# Machine-learning estimates

With ML-r2SCAN, we obtain for NaCaMg5Al3Te7S4 (#2) an electronic permittivity of 4.92.